# Machine-learning estimates for real and hypothetical materials

La$_{2}$(CN$_{2}$)$_{3}$ (C2/m, monoclinic) by ML-r²SCAN → widest phonon gap 687 cm-1
Cs$_{2}$TlAsF$_{6}$ (Fm-3m, cubic) by ML-r²SCAN → widest phonon gap 71 cm-1
cesium cadmium bromide Cs$_{7}$Cd$_{3}$Br$_{13}$ (I4/mcm, tetragonal) by ML-r2SCAN+rVV10 → widest phonon gap 42 cm-1
Li2YAlS2O2 (Cm) by ML-r²SCAN → widest phonon gap 45 cm-1
P$_{2}$Sn$_{3}$Se$_{6}$ (R-3m, rhombohedral) by ML-r2SCAN+rVV10 → widest phonon gap 59 cm-1
ZnS2 (Pa-3) by ML-r²SCAN → widest phonon gap 198 cm-1
potassium thorium rhenium nitride KThReN$_{4}$ (P2$_{1}$/m, monoclinic) by ML-r²SCAN → widest phonon gap 254 cm-1
silver zinc aluminum selenide AgZnAlSe$_{3}$ (Cm, monoclinic) by ML-r2SCAN+rVV10 → widest phonon gap 61 cm-1
Ba9Ca3Zn4Ge8 (Ibam) by ML-r²SCAN → widest phonon gap 7 cm-1
Ba$_{2}$CS$_{6}$N (Pna2$_{1}$, orthorhombic) by ML-r2SCAN+rVV10 → widest phonon gap 689 cm-1
Tl$_{6}$Se$_{3}$Te$_{2}$ (R-3m, rhombohedral) by ML-r2SCAN+rVV10 → widest phonon gap 5 cm-1
Na$_{8}$GeSb$_{4}$ (Fd-3m, cubic) by ML-r2SCAN+rVV10 → widest phonon gap 10 cm-1
intermetallic Ti$_{5}$Sn$_{4}$ (Pnma, orthorhombic) by ML-r²SCAN → widest phonon gap 4 cm-1
Ge$_{7}$P$_{16}$Se$_{7}$ (Pm, monoclinic) by ML-r2SCAN+rVV10 → widest phonon gap 35 cm-1
molybdenum plutonium iridium oxide MoPuIrO$_{6}$ (P4$_{2}$nm, tetragonal) by ML-r2SCAN+U → widest phonon gap 51 cm-1
barium strontium nickel arsenide Ba$_{3}$SrNi$_{8}$As$_{8}$ (I4/mmm, tetragonal) by ML-r²SCAN → widest phonon gap 10 cm-1
LaCdAsO (R-3m) by ML-r²SCAN → widest phonon gap 22 cm-1
hafnium tantalum carbide Hf$_{2}$Ta$_{2}$C$_{3}$ (P-3m1, trigonal) by ML-r²SCAN → widest phonon gap 260 cm-1
intermetallic AgCuIn$_{2}$ (Cmcm, orthorhombic) by ML-r²SCAN → widest phonon gap 0 cm-1
VCl$_{5}$ (vanadium(V) chloride) (P-1, triclinic) by ML-r2SCAN+rVV10 → widest phonon gap 49 cm-1
NaLaS$_{2}$ (sodium lanthanum disulfide) (R-3m, rhombohedral) by ML-r2SCAN+rVV10 → widest phonon gap 5 cm-1
Gd$_{2}$Cu$_{2}$GeO$_{7}$ (P-42$_{1}$m, tetragonal) by ML-r²SCAN → widest phonon gap 71 cm-1
rubidium iron chloride Rb$_{3}$Fe$_{2}$Cl$_{9}$ (R-3c, rhombohedral) by ML-r2SCAN+rVV10 → widest phonon gap 26 cm-1
sodium tantalum tungsten oxide NaTaWO$_{6}$ (Ima2, orthorhombic) by ML-r²SCAN → widest phonon gap 93 cm-1